Within ML-r2SCAN+U, KNiP3O9 (R3, #146) is found to have an estimated VBM–CBM gap of 5.02 eV. La3TlBiB3O12 (Pca21) was studied in ML-r²SCAN, where its estimated VBM–CBM gap equals 2.07 eV.